Estimates for ideal, clean interfaces

Within ML-predicted r2SCAN+rVV10, Pbam Y4C5(110) on Im-3m Mo(110) is found to have a work of separation of 3.14 J/m2. Within ML-predicted r2SCAN+rVV10, a film of MgAu(110) on Mo2B(001) is found to have a work of separation of 3.03 J/m2. a film of MgCu2(100) on HoMg(110) was studied in ML-predicted r2SCAN+rVV10, where its work of separation equals 2.52 J/m2. Within ML-predicted r2SCAN+rVV10, Pnma TiSi(001) on Pnnm Zr2Se(010) is found to have a work of separation of 3.04 J/m2. Within ML-predicted r2SCAN+rVV10, a film of rhombohedral Ga2O3(10-11) on LiTa3O8(010) is found to have a work of separation of 1.79 J/m2. Within ML-predicted r2SCAN+rVV10, a film of ZrSi(111) on SiC(110) [F-43m] (remark: this method failed a lab check: work of separation) is found to have a work of separation of 2.61 J/m2. Within ML-predicted r2SCAN+rVV10, a film of Ti5Te4(110) on SrF2(111) (remark: this method failed a lab check: work of separation) is found to have a work of separation of 0.46 J/m2. Within ML-predicted r2SCAN+rVV10, a film of ScAl3(100) on LiF(100) (remark: this method failed a lab check: work of separation) is found to have a work of separation of 0.55 J/m2. Within ML-predicted r2SCAN+rVV10, Im-3m Nb(100) on Pca21 ZrO2(100) (remark: this method failed a lab check: work of separation) is found to have a work of separation of 2.37 J/m2. Within ML-predicted r2SCAN+rVV10, a film of RbTmO2(0001) on MgV2O6(001) is found to have a work of separation of 0.33 J/m2. Within ML-predicted r2SCAN+rVV10, a film of NiAl(110) on CuInSe2(110) (remark: this method failed a lab check: work of separation) is found to have a work of separation of 1.26 J/m2. Within ML-predicted r2SCAN+rVV10, a film of HfB2(10-11) on Ti3Al(20-21) is found to have a work of separation of 3.99 J/m2.